Surrogate-model predictions for materials that may not exist (not calculations).

ML-r²SCAN+rVV10 run on two-layer Ti2GaTe2 slab (remark: this method failed a lab check) finished: interlayer separation energy = 0.366 J/m^2
ML-r²SCAN+rVV10 run on amorphous 74.3SiO2-14.3Ta2O5-11.4GeO2 (mol%) (remark: a learned potential made the glass) finished: density (d) = 3.72 g cm⁻³
ML-HSE06 with spin–orbit coupling run on InAs0.9375Sb0.0625/GaAs0.125Sb0.875 on InP(001) (remark: this method failed a lab check) finished: VBM of the first layer relative to the second layer = -0.49 eV
ML-r2SCAN run on amorphous 52.8SiO2-16Y2O3-24.5MgO-6.7La2O3 (mol%) (remark: a learned potential made the glass) finished: estimated Eg (with band tails) = 4.49 eV
ML-r²SCAN+rVV10 run on ML SnS2 supported on Ni(111) finished: unrelaxed work of separation W_sep = 2.83 J/m^2
ML-r2SCAN run on Rh2In10Ti5Mg21 (space group P1) finished: electron-phonon resistivity at 300 K = 80 μΩ-cm
ML-HSE06 with spin-orbit coupling where it matters, averaged at 300 K run on SnRb2P2S6 (space group P-3) finished: ⟨mh*⟩ (HSE06) = 1.64 m0
ML-r²SCAN+rVV10 run on H39RuC13N15 (space group P-1) finished: mh* = 23.1 m0
ML-r2SCAN run on GaBiO2S (space group P4mm) finished: static dielectric constant ε0 = 30.4
ML-r2SCAN run on AlTiLaGe2 (space group I-4m2), (0 0 1) face finished: E_surf = 1.15 J/m^2
ML-r²SCAN+rVV10 run on Pb(001) on SiO2(101) (α-cristobalite structure) (remark: this method failed a lab check) finished: work of separation (WoS) = 0.19 J/m^2
ML-r2SCAN run on Rh3ScLa2O9 (space group P6_3cm), temperature: 300 finished: isotope-pure κph at T = 300 K, averaged over directions (BTE, r2SCAN) = 6.8 W/(m K)
ML-r²SCAN+rVV10 run on CaPb2TeO6 (space group C2/c), (0 0 1) face finished: E_surf = 0.92 J/m^2
ML-r2SCAN run on LiSi2Ni2Ag3O8 (space group Cm), at T = 300 K finished: lattice thermal conductivity κl in the absence of isotopic disorder = 2.26 W/(m K)
ML-r²SCAN+rVV10 run on amorphous B0.45Si0.33Zr0.22O0.833N0.628 (remark: a learned potential made the glass) finished: Young's modulus of elasticity = 102 GPa
ML-r²SCAN+rVV10 run on BaMg2N2 (space group P-3m1) finished: enthalpy of formation = -0.77 eV per atom
ML-r²SCAN+rVV10 run on Ti3B4O12 (space group R-3) finished: conduction-band effective mass = 5.1 m0
ML-r2SCAN run on Cs2B2Se7 (space group C2/c) finished: isotope-pure κph at T = 300 K, averaged over directions (BTE, r2SCAN) = 0.57 W/(m K)
ML-r²SCAN+rVV10 run on P6_3/mmc ScTe(10-10) with a Fm-3m Pt(100) overlayer (remark: this method failed a lab check) finished: work of interfacial separation = 2.80 J/m^2
ML-r2SCAN run on Zr3Hf6TeP2S4 (space group P1) finished: electron-phonon resistivity at 300 K = 62 μΩ-cm
ML-r²SCAN+rVV10 run on Bi2ZrMg (space group I-42d), (1 0 1) face finished: E_surf = 0.61 J/m^2
ML-r2SCAN run on GaAuCaO4 (space group Pna2_1), (1 1 0) face, from the bulk band edges finished: ionization energy = 6.01 eV
ML-HSE06 run on Mo2AgLaO8 (space group P-3m1), neutral missing oxygen atom, O-rich finished: E_form = 4.47 eV
ML-r²SCAN+U and HSE06 run on GaIrO3 (space group R-3) finished: static dielectric constant ε0 = 12.1
ML-r2SCAN run on Ac3YCu2Rh (space group I4/mmm) finished: G-modulus = 19.8 GPa
ML-r2SCAN run on amorphous La42Ni49P9 (remark: a learned potential made the glass) finished: energy of formation = -0.46 eV per atom
ML-r2SCAN run on Cd3AgSr2P4 (space group P-3m1) finished: estimated bandgap energy = 0.00 eV
ML-r2SCAN run on Mg3Pa3Ge2Ag9 (space group Pmma) finished: K0 = 89 GPa
ML-PBEsol run on Ba7Al2ZnAg2Ir (space group R-3m) finished: enthalpy of formation = -0.16 eV per atom
ML-r2SCAN run on Mn2Sc2Zr3Sr (space group P-3m1), (10-13) face finished: vacuum work function = 3.06 eV
ML-r2SCAN run on ScSrKO3 (space group C2/m) finished: mh* = 3.7 m0
ML-r2SCAN run on RhGaSr4 (space group P4/mmm) finished: plasma frequency ωp = 2.60 eV